## monolayer PtTe2 on ZrTe2
ML-r2SCAN+rVV10 with HSE06 band edges results
remark: this method failed a lab check
Schottky barrier height for electrons: 0.88 eV

## TiSe2/1L GeSe junction
ML-r2SCAN+rVV10 with HSE06 band edges results
remark: this method failed a lab check
Schottky barrier height for electrons: 1.80 eV

## Cu(110)/1L antimonene junction
ML-r2SCAN+rVV10 with HSE06 band edges results
remark: this method failed a lab check
Schottky barrier height for electrons: 0.67 eV

## TaC(100)/1L MoTe2 junction
ML-r2SCAN+rVV10 with HSE06 band edges results
remark: this method failed a lab check
Schottky barrier height for electrons: 0.27 eV

## Ti(0001)/1L Sb2Te3 junction
ML-r2SCAN+rVV10 with HSE06 band edges results
remark: this method failed a lab check
Schottky barrier height for electrons: -0.16 eV

## Ga(010)/1L WSi2N4 junction
ML-r2SCAN+rVV10 with HSE06 band edges results
remark: this method failed a lab check
Schottky barrier height for electrons: 1.43 eV

## Ir(110)/1L ZrSe2 junction
ML-r2SCAN+rVV10 with HSE06 band edges results
remark: this method failed a lab check
Schottky barrier height for electrons: 0.48 eV

## In(101)/1L SnS2 junction
ML-r2SCAN+rVV10 with HSE06 band edges results
remark: this method failed a lab check
Schottky barrier height for electrons: 0.16 eV